Machine-learning estimates, not calculations

theta-Al₂O₃ [#12], titanium–fluorine complex (Ti_Al–Fᵢ) by ML-HSE06 hybrid DFT -> association energy for Ti_Al⁰ + Fᵢ⁻¹ -> (Ti_Al–Fᵢ)⁻¹ (energy cost of separating the pair) 0.46 eV
GaN, molybdenum–gallium complex (Mo_Ga–Gaᵢ) by ML-HSE06 hybrid DFT -> association energy for Mo_Ga⁺² + Gaᵢ⁺³ -> (Mo_Ga–Gaᵢ)⁺⁵ (energy cost of separating the pair) -1.99 eV
diamond cubic Si [Fd-3m], interstitial F next to interstitial vanadium (V, which isn't a vacancy) by estimated HSE06 hybrid DFT -> association energy for Fᵢ⁺¹ + vanadiumᵢ⁰ -> (Fᵢ–vanadiumᵢ)⁺¹ (energy cost of separating the pair) 1.35 eV
HfO2 [Pca21], Ba on Hf's site next to Ti on Hf's site by surrogate HSE06 hybrid DFT (remark: shallow levels aren't counted) -> (0/-2) charge transition level above the VBM 1.64 eV
4H-SiC, V_Si-mediated Au_Si diffusion, -2 charge state by estimated r2SCAN meta-GGA -> migration barrier 3.44 eV
monoclinic ZrO₂, cadmium–tungsten complex (Cd_Zr–W_Zr) by ML-predicted HSE06 hybrid DFT (remark: shallow levels aren't counted) -> (+1/0) charge transition level above the VBM 0.8 eV